At the ML-r²SCAN level, TmRu$_2$B$_2$ (Fddd) shows a mean ε2 over 800–2500 nm (interband only, no Drude term) of 24.7.

According to ML-r²SCAN, Hf$_5$Zn$_4$ (P6$_3$/mcm) has a mean ε2 over 800–2500 nm (interband only, no Drude term) of 38.0.